Neural-network predictions for materials that may not exist.

| formula | symmetry | method | absorption coefficient at 589 nm from direct transitions [per μm] |
|---|---|---|---|
| K₇TlCd₇GeTe₁₂ | P1, #1 | ML-r2SCAN+rVV10 shifted to the HSE06 gap | 2 |
| ScAgS₂ | Imma, #74 | ML-r2SCAN shifted to the HSE06 gap | 0 |
| Tb₃SbO₇ | Amm2, #38 | ML-r2SCAN shifted to the HSE06 gap | 0 |
| K3(B12H12)Cl | R-3m | ML-r2SCAN shifted to the HSE06 gap | 0 |
| Na₃(HF₂)F₂ | Pmmn, #59 | ML-r2SCAN+rVV10 shifted to the HSE06 gap | 0 |
| MnSeO4 | Pmn21 | ML-r2SCAN+U shifted to the HSE06 gap | 0 |
| ZrF4 | Fdd2 | ML-r2SCAN shifted to the HSE06 gap | 0 |
| BiAgSe₂ | R3̄m, #166 | ML-r2SCAN+rVV10 shifted to the HSE06 gap | 26 |
| BaZnB2O5 | C2 | ML-r2SCAN shifted to the HSE06 gap | 0 |
| C6H16In2Si2Se5 | C2/c | ML-r2SCAN+rVV10 shifted to the HSE06 gap | 0 |
| Sn8Ge4I21O3 | P-31m | ML-r2SCAN+U+rVV10 shifted to the HSE06 gap | 1 |
| Cs₂Y₂PaSe₆ | C2/m, #12 | ML-r2SCAN+rVV10 shifted to the HSE06 gap | 0 |
| Cs6PbBr8 | R-3 | ML-r2SCAN+rVV10 shifted to the HSE06 gap | 0 |
| Fe₂CoSnS₂O₁₂ | P1̄, #2 | ML-r2SCAN+U shifted to the HSE06 gap | 0 |
| BiI₂Cl | C2/m, #12 | ML-r2SCAN shifted to the HSE06 gap with spin–orbit coupling | 1 |
| LaMgTeO₆ | C2, #5 | ML-r2SCAN+U shifted to the HSE06 gap | 4 |